{"compound": "tetragonal CaB2C2", "space_group": "I4/mcm, No. 140", "system": "Si at the B position, in the growth that favours it most", "method": "ML-r2SCAN with HSE06 band edges", "remark": "further charges may be stable", "midgap formation energy [eV]": 1.2}